| compound | symmetry | system | functional | remark | result |
|---|---|---|---|---|---|
| Gd3Bi3PbO11 | P-1 | - | ML-r2SCAN | - | ε_elec from r2SCAN 5.26 |
| a-Si–Al–O–N (25.6 at.% Si, 11 at.% Al, 55.2 at.% O and 8.3 at.% N) | - | - | an ML model of a learned potential | - | specific mass 2.48 g/cm^3 |
| RbCl(100)/ScNbO4(010) heterojunction | - | - | ML-r2SCAN+rVV10 with HSE06 band edges | - | valence band step from ScNbO4 to RbCl -0.24 eV |
| BaZnPt2 | R-3m | (0001) surface | ML-PBEsol | - | work function Φ 1.73 eV |
| LuV5C4 | C2/m | (101) surface plane | ML-r2SCAN | - | surface formation energy 2.07 J m⁻² |
| V5GeSi2 | I4/mcm | (411) surface plane | ML-r2SCAN | - | work function Φ 4.26 eV |
| crystalline AlCr/amorphous HfO2 interface | - | - | ML-r2SCAN | a learned potential made the glass; this method failed a lab check | WF_eff 3.58 eV |
| KLuMg8Se7S3 | I-42d | vacancy on the K sublattice | ML-HSE06 | further charges may be stable | trap level Et − Ev (0/-) 0.61 eV |
| Mg2AlTaN4 | Pmn21 | (110) surface plane | ML-r2SCAN | - | ionization energy 4.87 eV |
| BaRh2GeAs | I4mm | - | ML-r2SCAN | - | shear modulus μ 42.0 GPa |
| bilayer PbBi2Te4 | - | - | ML-r2SCAN+rVV10 | this method failed a lab check | interlayer separation energy 0.307 J m⁻² |
| KLaSn2O6 | Fm-3m | - | ML-r2SCAN+U | - | predicted energy band gap 2.47 eV |
| K2ZrSnSe4 | P2/m | - | ML-r2SCAN+rVV10 | - | formation energy per atom -1.30 eV/atom |
| TaS2–TiS3 monolayer interface | - | - | ML-r2SCAN+rVV10 | - | work of separation without relaxation 0.30 J m⁻² |
| Tb2Ru2In | Cmmm | (061) surface plane | ML-r2SCAN | - | work function Φ 3.64 eV |
| RaCaV2O7 | Immm | - | ML-r2SCAN | without LO-TO splitting | highest optical phonon frequency at Γ 946 cm^-1 |